{"compound": "non-crystalline GeSiSbSe (atomic ratio Ge:Si:Sb:Se = 38:13:12:37)", "method": "an ML model of a learned potential", "mass density ρm [g/cm3]": 4.46}
{"compound": "non-crystalline Si24.3Sc10.9O64.9", "method": "an ML model of a learned potential", "mass density ρm [g/cm3]": 2.58}
{"compound": "non-crystalline AsSbTe (atomic ratio As:Sb:Te = 9:16:75)", "method": "an ML model of a learned potential", "mass density ρm [g/cm3]": 5.94}
{"compound": "non-crystalline GeSiSbSe (atomic ratio Ge:Si:Sb:Se = 19:11:13:57)", "method": "an ML model of a learned potential", "mass density ρm [g/cm3]": 4.30}
{"compound": "non-crystalline Ta23Si7.9Mg3.4O44N21.7", "method": "an ML model of a learned potential", "mass density ρm [g/cm3]": 6.09}
{"compound": "non-crystalline Si27.5Sc5.1Ta3.6O47.8N15.9", "method": "an ML model of a learned potential", "mass density ρm [g/cm3]": 3.23}
{"compound": "non-crystalline GeTeSeS (atomic ratio Ge:Te:Se:S = 14:31:20:35)", "method": "an ML model of a learned potential", "mass density ρm [g/cm3]": 4.03}
{"compound": "non-crystalline GeSbTeS (atomic ratio Ge:Sb:Te:S = 23:8:30:39)", "method": "an ML model of a learned potential", "mass density ρm [g/cm3]": 4.09}
{"compound": "non-crystalline Ti14.6Al10.7Si6.8Y3.6O64.3", "method": "an ML model of a learned potential", "mass density ρm [g/cm3]": 3.59}
{"compound": "non-crystalline GaTeSe (atomic ratio Ga:Te:Se = 15:58:27)", "method": "an ML model of a learned potential", "mass density ρm [g/cm3]": 5.29}
{"compound": "amorphous Sb43Sc26Y24Al7 oxynitride with 31% N", "method": "an ML model of a learned potential", "mass density ρm [g/cm3]": 4.87}
{"compound": "non-crystalline Si20Al19.2O44.3N16.4", "method": "an ML model of a learned potential", "mass density ρm [g/cm3]": 2.74}
{"compound": "non-crystalline Al26Si9.4Ti2.3O62.3", "method": "an ML model of a learned potential", "mass density ρm [g/cm3]": 2.75}
{"compound": "non-crystalline AsSbSeS (atomic ratio As:Sb:Se:S = 9:8:65:18)", "method": "an ML model of a learned potential", "mass density ρm [g/cm3]": 4.03}
{"compound": "amorphous Si13Se87", "method": "an ML model of a learned potential", "mass density ρm [g/cm3]": 3.70}
{"compound": "amorphous As36Ge10Ga8S46", "method": "an ML model of a learned potential", "mass density ρm [g/cm3]": 3.46}